Machine-learning estimates, not calculations

Task: estimate the ML-estimated HSE06 result for a complex of B on the Si site and a missing Si atom in α-quartz SiO2.
Answer: binding energy (positive if they attract) (between neutral defects) 1.58 eV

Task: estimate the ML-HSE06 result for As on N's site next to Ca on Al's site in wurtzite AlN.
Answer: binding energy for As_N(+2) + Ca_Al(0) → As_N–Ca_Al(+2) 1.99 eV

Task: estimate the surrogate HSE06 result for the Hf_Al-Nb_Al pair in α-Al2O3 (remark: shallow levels aren't counted).
Answer: +2/+1 level below the conduction band minimum 3.97 eV

Task: estimate the estimated HSE06 result for In on Hf's site next to Na on Hf's site in ferroelectric orthorhombic HfO2 (remark: shallow levels aren't counted).
Answer: transition level for -1/-2 relative to the VBM 1.26 eV